Predictions of a model fitted to DFT for materials that may not exist (not first-principles results):

When ZrNi3 on a Ge (110) substrate is calculated with ML-r²SCAN, the interface energy is 0.6 J/m². When O vacancy in YAsO4 (C2/c) is calculated with ML-HSE06 (remark: further charges may be stable), the transition level above valence band (0/-1) is 4.9 eV. When CaMgS2 (P3m1) is calculated with ML-r2SCAN+rVV10 (remark: without LO-TO splitting), the highest zone-center phonon frequency is 350 cm⁻¹. When MgSc2Ge3Ru3 (P4/nmm) is calculated with ML-r²SCAN, the plasma frequency is 3.1 eV. When Hf2NbMn (P4/mmm) is calculated with ML-r²SCAN, the formation energy is 0.0 eV per atom. When Y3ScO4Br4 (P1) is calculated with ML-r2SCAN+rVV10, the formation energy is -3.2 eV per atom. We ran ML-DD-RSH-CAM with spin-orbit coupling on KNaNb2Si2O10 (P4mm) and found that its predicted band gap is 6.4 eV. When a Ca_Ba center in BaSnO3 (Pm-3m) (in the growth that favours it most) is calculated with ML-r2SCAN with HSE06 band edges (remark: further charges may be stable), the formation energy with Fermi level in mid gap is 0.7 eV. When KRhTe2(10-11) surface (P-3m1) is calculated with ML-r²SCAN, the ionization potential is 3.8 eV. We ran ML-HSE06 on amorphous Ta17Ge5Se56S22 (remark: a learned potential made the glass) and found that its predicted gap without tail states is 2.1 eV. We ran ML-r²SCAN on Mn5Co (Cmmm) and found that its plasma frequency is 3.4 eV. When benitoite-type BaTiSi3O9 is calculated with ML-r²SCAN, the mean lattice thermal conductivity with one isotope of each element at 300 K by the Boltzmann equation in r2SCAN is 3.1 W/(m K). When NbS3 (P-1) (temperature: 300) is calculated with ML-r2SCAN+rVV10, the mean lattice thermal conductivity with one isotope of each element at 300 K by the Boltzmann equation in r2SCAN is 12 W/(m K). When HgBeO2 (P-4m2) is calculated with ML-r2SCAN+rVV10, the shear modulus is 38 GPa. When Gd8Al21Ge3 (Cmm2) is calculated with ML-r²SCAN, the resistivity at 300 K is 47 μΩ cm. We ran ML-r²SCAN on Ca4HfZrO8 (Pbam) and found that its hole mass is 3.1 m_e.